Learned estimates of DFT results for known or invented materials:

With ML-r2SCAN with HSE06 band edges, we obtain for a P antisite on the In site (P_{In}) in rhombohedral GaInP2 [R3m] (growth conditions giving the lowest defect formation energy) (remark: further charges may be stable) a formation energy at the VBM for charge state +2 of 0.10 eV.